Estimates for ideal, clean interfaces

Task: estimate the estimated r2SCAN+rVV10 result for monoclinic ScNbO4(110) on a cubic BeSe(110) substrate.
Answer: work of separation 1.3 J/m²

Task: estimate the estimated r2SCAN+rVV10 result for rhombohedral Bi4Se3(0001) on a hexagonal ZnO(0001)A substrate (remark: this method failed a lab check: work of separation).
Answer: work of separation 1 J/m²

Q: What does estimated r2SCAN+rVV10 give for the K(110)–NbB(111) interface (remark: this method has passed no lab check, and failed one on pairs that react)?
A: The work of separation is 1 J/m².

Q: What does estimated r2SCAN+rVV10 give for cubic VN(100) on a rock-salt LuN(100) substrate (remark: this method failed a lab check: work of separation)?
A: The work of separation is 1.9 J/m².

Task: estimate the estimated r2SCAN+rVV10 result for rock-salt NdSb(100) on an orthorhombic GeAsSe(001) substrate (remark: this method failed a lab check: work of separation).
Answer: work of separation 0.5 J/m²

Q: What does estimated r2SCAN+rVV10 give for the Zr(0001)–GaN(10−10) interface (remark: this method failed its lab check)?
A: The work of separation is 3.1 J/m².

Q: What does estimated r2SCAN+rVV10 give for tetragonal VNi3(101) on a tetragonal CuAu(110) substrate?
A: The work of separation is 3.9 J/m².

Q: What does estimated r2SCAN+rVV10 give for L12 ThRh3(111) on a cubic Ge(110) substrate (remark: this method failed a lab check: work of separation)?
A: The work of separation is 3.1 J/m².